Surrogate-model predictions

We ran surrogate HSE06 on the W_Hf-Be_i pair in monoclinic HfO2 in P21/c (remark: shallow levels aren't counted) and found that its location of ε(-2/-3) above the valence band edge is 5.52 eV.